Machine-learning estimates, not calculations

crystal & theory & work of separation [J/m²] \\
\hline
hexagonal BaNiO3(10-10) with a monoclinic SrGa4O7(100) overlayer & estimated r²SCAN+rVV10 & 1.24 \\
Fd-3m Ge(110) on I4/mcm TlInSe2(211) & estimated r²SCAN+rVV10 & 0.79 \\